melt-quenched amorphous P0.66Al0.34O0.66N | ML-r2SCAN+rVV10 (remark: a learned potential made the glass) | tensile modulus 163 GPa
melt-quenched amorphous As63Sb37 | ML-r2SCAN+rVV10 (remark: a learned potential made the glass) | tensile modulus 31.9 GPa
melt-quenched amorphous SnO2-Ga2O3-SiO2 (17.6 mol% Ga2O3 and 9.4 mol% SiO2, balance SnO2) | ML-r2SCAN+rVV10 (remark: a learned potential made the glass) | tensile modulus 124 GPa
melt-quenched amorphous SrO-doped ZrO2 (7 mol% SrO) | ML-r2SCAN+rVV10 (remark: a learned potential made the glass) | tensile modulus 131 GPa
melt-quenched amorphous SiO2-SrO-TiO2-Al2O3 (32.4 mol% SrO, 21.6 mol% TiO2 and 8.1 mol% Al2O3, balance SiO2) | ML-r2SCAN+rVV10 (remark: a learned potential made the glass) | tensile modulus 71 GPa
melt-quenched amorphous Sr0.71Sc0.2Hf0.09O0.88N0.21 | ML-r2SCAN+rVV10 (remark: a learned potential made the glass) | tensile modulus 66 GPa
melt-quenched amorphous La2O3-ZrO2-HfO2 (37 mol% La2O3 and 17.8 mol% HfO2, balance ZrO2) | ML-r2SCAN+rVV10 (remark: a learned potential made the glass) | tensile modulus 101 GPa
amorphous Zn44Sn36Ag20 oxide | ML-r2SCAN+rVV10 (remark: a learned potential made the glass) | tensile modulus 99 GPa
melt-quenched amorphous Bi0.95Al0.05O1.5 | ML-r2SCAN+rVV10 (remark: a learned potential made the glass) | tensile modulus 41.3 GPa
melt-quenched amorphous Te57Ge20As12Se11 | ML-r2SCAN+rVV10 (remark: a learned potential made the glass) | tensile modulus 19.2 GPa
a-Fe50Ga19Mo16B15 | ML-r2SCAN (remark: a learned potential made the glass; the modulus is about 15% above a fully relaxed glass's) | tensile modulus 145 GPa
a-Ni77Si19Co4 | ML-r2SCAN (remark: a learned potential made the glass; the modulus is about 15% above a fully relaxed glass's) | tensile modulus 129 GPa
amorphous Cu34Zr10Se56 | ML-r2SCAN+rVV10 (remark: a learned potential made the glass) | tensile modulus 34.9 GPa
melt-quenched amorphous Al2O3-B2O3-CaO (16.5 mol% CaO and 11 mol% B2O3, balance Al2O3) | ML-r2SCAN+rVV10 (remark: a learned potential made the glass) | tensile modulus 130 GPa
melt-quenched amorphous Si0.73B0.2Zr0.07O1.5N0.27 | ML-r2SCAN+rVV10 (remark: a learned potential made the glass) | tensile modulus 74 GPa
amorphous Hf84Cr11Al5 oxide | ML-r2SCAN+rVV10 (remark: a learned potential made the glass) | tensile modulus 141 GPa
amorphous In60Ga33Sn7 oxide | ML-r2SCAN+rVV10 (remark: a learned potential made the glass) | tensile modulus 113 GPa
melt-quenched amorphous Ge47Te44S9 | ML-r2SCAN+rVV10 (remark: a learned potential made the glass) | tensile modulus 28.8 GPa
melt-quenched amorphous Se59Te22Si13Ge6 | ML-r2SCAN+rVV10 (remark: a learned potential made the glass) | tensile modulus 14.0 GPa
a-Co52Fe23Nb13Ta12 | ML-r2SCAN (remark: a learned potential made the glass; the modulus is about 15% above a fully relaxed glass's) | tensile modulus 157 GPa
melt-quenched amorphous Se47Ge27S15Sb11 | ML-r2SCAN+rVV10 (remark: a learned potential made the glass) | tensile modulus 19.0 GPa
melt-quenched amorphous Si0.42Al0.23Mg0.23Sr0.12O1.21N0.21 | ML-r2SCAN+rVV10 (remark: a learned potential made the glass) | tensile modulus 105 GPa
amorphous As22Ga27Sb14Se37 | ML-r2SCAN+rVV10 (remark: a learned potential made the glass) | tensile modulus 36.5 GPa
amorphous Sb51Ga38Te11 | ML-r2SCAN+rVV10 (remark: a learned potential made the glass) | tensile modulus 44.9 GPa